Values estimated by a neural network (not simulated directly)

## titanium molybdenum carbide TiMo2C2 (Immm, #71)
ML-r²SCAN results
bulk modulus: 267 GPa

## thorium magnesium silicide Th4Mg3Si2 (Amm2, #38), (011) slab
ML-RPBE results
adsorption energy of H by RPBE: -0.80 eV

## (Lu2O3)0.728(SiO2)0.246(Al2O3)0.026 glass
ML-r2SCAN with HSE06's shift results
remark: a learned potential made the glass; this method failed a lab check
predicted Tauc gap: 5.27 eV

## Pd-Cu-Ir-Hg compound Pd8CuIr5Hg2 (C2/m, #12), (100) slab
ML-RPBE results
adsorption energy of O by RPBE: 2.09 eV